ML-r²SCAN+rVV10 predicts that a NaAg2Y3F12(11-20) slab (space group P3, #143) has an ionisation energy of 6.31 eV.
ML-r2SCAN meta-GGA gives an AgTaTeO6(011) slab (space group Imma, #74) an ionisation energy of 5.45 eV.
ML-r²SCAN+rVV10 predicts that a LiBiSe2(001) slab (space group I41/amd, #141) has an ionisation energy of 4.97 eV.
ML-r²SCAN+rVV10 gives a MgBaS2(110) slab (space group Pna21, #33) an ionisation energy of 4.80 eV.
ML-r2SCAN meta-GGA predicts that an InSi2As(010) slab (space group Pmn21, #31) has an ionisation energy of 4.60 eV.
ML-r2SCAN meta-GGA gives an AgAl(SeO3)2(110) slab (space group Pna21, #33) an ionisation energy of 6.35 eV.
ML-r²SCAN+rVV10 gives a Sn4MnTe5(210) slab (space group I-4, #82) an ionisation energy of 4.68 eV.
ML-r²SCAN+D4 predicts that a Na3BeZn2P3(011) slab (space group Cmcm, #63) has an ionisation energy of 3.77 eV.